Approximate values from a learned model for real and hypothetical materials (not calculations):

Calculations on FeAlN (P4/mmm) with ML-r2SCAN yield a predicted band gap of 0.00 eV.
Calculations on Si_Al in Al₄BaO₇ (Pmn2₁, #31) (in the growth that favours it most) with ML-r²SCAN with HSE06 band edges (remark: further charges may be stable) yield an E_form (EF at midgap) of -1.18 eV.
With ML-HSE06+SOC, we obtain for the interface of AlSb₀.₆₈₇₅As₀.₃₁₂₅ with Al₀.₈₇₅Ga₀.₁₂₅As₀.₀₆₂₅Sb₀.₉₃₇₅ grown on InAs(001) (remark: this method failed a lab check) a VBO (AlAs₀.₃₁₂₅Sb₀.₆₈₇₅ relative to Al₀.₈₇₅Ga₀.₁₂₅As₀.₀₆₂₅Sb₀.₉₃₇₅) of -0.16 eV.
With ML-r2SCAN, we obtain for the Rh₄OsLa₂B₄ (111) surface (Fmmm, #69) an E_surf of 1.91 J/m².
Calculations on the Na₂KLaB₂O₆ (102̄) surface (P2₁/c, #14) (from the bulk band edges) with ML-HSE06 yield a valence band maximum below the vacuum level of 5.29 eV.
Calculations on O migration by the vacancy mechanism in Y(HCO2)3 (R3m) (charge: -2, path: the easiest) with ML-r²SCAN on a learned potential's paths yield a migration barrier Em of 0.75 eV.
Calculations on the interface of lanthanum scandate with LaIn₀.₂₅Ga₀.₇₅O₃ grown on PbTiO₃(001) with an ML model of a dielectric-dependent hybrid+SOC (remark: this method failed a lab check) yield a VBO (LaScO₃ relative to LaGa₀.₇₅In₀.₂₅O₃) of 0.10 eV.
With ML-r2SCAN, we obtain for Ni3Sb on GaSb(110) an interfacial energy of 0.54 J/m².
Calculations on N_Mn in SiMnN₂ (Pna2₁, #33) with ML-HSE06 (remark: further charges may be stable) yield an E(+/0) - E_VBM of 1.15 eV.
With ML-r²SCAN+rVV10 with HSE06 band edges, we obtain for monoclinic Ba₂ZnO₃(001) grown on cubic Cu₃VS₄(100) a VBO (Ba₂ZnO₃ relative to Cu₃VS₄) of -0.69 eV.
With ML-r2SCAN, we obtain for Sn in dilute solid solution in niobium (Nb) a solution energy relative to the elemental solute of -0.80 eV.
With ML-r2SCAN, we obtain for NaBO2 (R-3c) a high-frequency dielectric constant ε∞ (r2SCAN) of 2.31.
Calculations on the Be₂MgS₃ (100) surface (Cmc2₁, #36) with ML-r²SCAN+rVV10 yield a valence band maximum below the vacuum level of 7.01 eV.
Calculations on NiPt3Nb4 (P4/mmm) with ML-r2SCAN yield a bare plasma frequency ωpl of 5.96 eV.
With ML-r²SCAN+rVV10, we obtain for Ni2SiO4 (P63mc) a shear modulus of 92 GPa.
Calculations on K6Cu3WO8 (R-3) with ML-r²SCAN+U yield a hole effective mass mp* of 20.2 m_0.
Calculations on Al₆GaAg₁₂ (R3̄, #148) with ML-r2SCAN yield a predicted band gap of 0.00 eV.
Calculations on InHg₂AgS₄ (Pmn2₁, #31) with ML-HSE06 yield an ε_inf of 6.82.
Calculations on WTiB glass (atomic ratio W:Ti:B = 49:42:9) with ML-r2SCAN (remark: a learned potential made the glass) yield a formation energy E_f of 0.14 eV atom⁻¹.
With ML-r²SCAN+U+rVV10, we obtain for RhCrCl₆ (C2, #5) a hole effective mass mp* of 3.9 m_0.
With ML-HSE06+SOC, we obtain for ZnTe/AlP on GaAs(001) (remark: this method failed a lab check) a VBO (ZnTe relative to AlP) of 1.20 eV.
Calculations on Na3Sc9AlAg3Se18 (I-4) with ML-r²SCAN+rVV10 yield a predicted band gap of 1.49 eV.
With ML-r2SCAN, we obtain for sodium niobate (NaNbO₃) (R3̄, #148) (remark: without LO-TO splitting) a highest optical phonon frequency at Γ of 775 cm^-1.
Calculations on Se₁₅H₁₆O₄S (P1̄, #2) with ML-r²SCAN+rVV10 yield a conduction-band effective mass of 1.54 m_0.